According to ML-r²SCAN, SrAs$_2$ (space group I4/mcm) has a constant-volume specific heat capacity at 298 K of 0.30 J/(g K). At the ML-r²SCAN level, Sr$_2$Sm$_2$ZrO$_7$ (space group R3c) shows a constant-volume specific heat capacity at 298 K of 0.37 J/(g K). At the ML-r2SCAN+U level, CuFeInO$_4$ (space group P2$_1$) shows a constant-volume specific heat capacity at 298 K of 0.46 J/(g K). At the ML-r²SCAN level, MgTi3C4 (space group I4/mmm) shows a constant-volume specific heat capacity at 298 K of 0.66 J/(g K). At the ML-r2SCAN+rVV10 level, ReSiMo$_2$S$_8$ (space group P$\bar{3}$m1) shows a constant-volume specific heat capacity at 298 K of 0.38 J/(g K). According to ML-r²SCAN, Na$_{21}$Li$_3$U$_4$O$_{24}$ (space group P$\bar{1}$) has a constant-volume specific heat capacity at 298 K of 0.59 J/(g K). At the ML-r2SCAN+U level, Zn3MnF8 (space group Cm) shows a constant-volume specific heat capacity at 298 K of 0.65 J/(g K). At the ML-r2SCAN+rVV10 level, Ra4GeSiSe8 (space group Pmc21) shows a constant-volume specific heat capacity at 298 K of 0.21 J/(g K). At the ML-r2SCAN+rVV10 level, PbBi$_6$Se$_{10}$ (space group R$\bar{3}$) shows a constant-volume specific heat capacity at 298 K of 0.18 J/(g K). At the ML-r2SCAN+rVV10 level, CsP2S6 (space group P1) shows a constant-volume specific heat capacity at 298 K of 0.49 J/(g K). According to ML-r²SCAN, Ag$_2$MgSiO$_4$ (space group I$\bar{4}$) has a constant-volume specific heat capacity at 298 K of 0.45 J/(g K). At the ML-r2SCAN+U level, Ca3LaTaV2WO12 (space group P21) shows a constant-volume specific heat capacity at 298 K of 0.43 J/(g K). According to ML-r²SCAN, monoclinic B₄CuO₁₀Tm₂ (space group #14) has a constant-volume specific heat capacity at 298 K of 0.41 J/(g K). According to ML-r²SCAN, Rh$_2$Ga$_5$ (space group P6$_3$/mmc) has a constant-volume specific heat capacity at 298 K of 0.30 J/(g K). At the ML-r2SCAN+rVV10 level, Cs2HgCl4 (space group Pnma) shows a constant-volume specific heat capacity at 298 K of 0.28 J/(g K). At the ML-r²SCAN level, SmSN$_3$ (space group Cmcm) shows a constant-volume specific heat capacity at 298 K of 0.38 J/(g K).